Cs2BeSnSe4 (I-42m) by ML-r2SCAN+rVV10 (remark: without LO-TO splitting) → top zone-centre optical mode 446 cm⁻¹
Al1 Pd4 Pt3 Zn1 (No. 227) by ML-r2SCAN (remark: without LO-TO splitting) → top zone-centre optical mode 272 cm⁻¹
N4 Si1 Sn1 Zn2 (No. 7) by ML-r2SCANh (remark: without LO-TO splitting) → top zone-centre optical mode 853 cm⁻¹
Cs1 Er1 S2 (No. 166) by ML-r2SCAN+rVV10 (remark: without LO-TO splitting) → top zone-centre optical mode 282 cm⁻¹
Fe1 O4 P1 (No. 74) by ML-r2SCAN+U (remark: without LO-TO splitting) → top zone-centre optical mode 1161 cm⁻¹
C7H5CuN3O2 (Pnma) by ML-r2SCAN (remark: without LO-TO splitting) → top zone-centre optical mode 3307 cm⁻¹
ScZn3N3 (P63/mmc) by ML-r2SCAN (remark: without LO-TO splitting) → top zone-centre optical mode 645 cm⁻¹
Hg2 Te3 Zn1 (No. 9) by ML-r2SCAN+rVV10 (remark: without LO-TO splitting) → top zone-centre optical mode 172 cm⁻¹
Ag1 Bi1 Cr2 O8 (No. 82) by ML-r2SCAN (remark: without LO-TO splitting) → top zone-centre optical mode 885 cm⁻¹
Cd1 Eu2 O7 Si2 (No. 113) by ML-r2SCAN+U (remark: without LO-TO splitting) → top zone-centre optical mode 1019 cm⁻¹
Ag1 F1 I2 K2 (No. 149) by ML-r2SCAN (remark: without LO-TO splitting) → top zone-centre optical mode 254 cm⁻¹
Cu1 Gd3 Np6 O22 (No. 13) by ML-r2SCANh (remark: without LO-TO splitting) → top zone-centre optical mode 785 cm⁻¹